Estimates, from a fitted model

# ML-estimated bulk modulus [GPa]; ML-estimated Debye temperature [K]; ML-estimated shear modulus [GPa]
PrB$_4$BrO$_8$: 73 430 37.3
La$_{0.3}$Nd$_{1.7}$O$_7$Sn$_2$: 190 490 87
YTeCl: 29 200 16.3
CeB$_3$H$_{12}$ (Fm$\bar{3}$c): 26 390 15.6
Zr0.95Nb0.05Se2: 37 220 22.9
Sr4ScZn2FeO9: 120 420 57
RbEuSn4P4: 37 220 23.8
Mn$_{3.56}$Sn$_{0.44}$: 100 370 61
TaBr4: 16 130 9.3
SrVCo$_2$AsO$_8$ (R$\bar{3}$): 73 390 37.1
SmBPt3: 180 270 74
Ni$_5$Si$_3$: 190 460 73
ReRuCuNi: 250 380 103
ReLa$_{3}$Se$_{8}$: 60 210 26.5
Ti$_4$GeO$_{10}$: 200 680 84
Ag$_2$PdSe$_2$O$_6$: 41 200 13.5
SnEu$_2$Bi$_2$: 40 150 20.7
KMg: 10 180 4.41
NaSr0.8Ca0.2As: 38 280 26.1
Mn6V7AgO24: 100 400 32.7
K$_2$Co$_3$V$_4$O$_{12}$F$_4$ (P2$_1$/c): 48 360 26.6
Pd$_7$Ge: 180 260 44.5
K4CoGe6H6N6O3: 37 320 21.0
As$_4$H$_4$NClO$_6$: 25 270 13.7